# Neural-network predictions for materials that may not exist (not first-principles results)

Compound; Space group; System; Theory; Remark; Result
orthorhombic Cd2GeAs4; Pnma; interstitial hydrogen (H_i); an ML model of the study of a defect (r2SCAN, against HSE06's band edges); further charges may be stable; E_form (mid-gap Fermi level, growth conditions favoring the defect) 1.4 eV
monoclinic GaIn2Ag3Te6; C2; lanthanum on the silver site (LaAg), at the chemical potential limit most favorable to the defect; ML-r2SCAN with HSE06 band edges; further charges may be stable; E_form (EF at midgap) 2.2 eV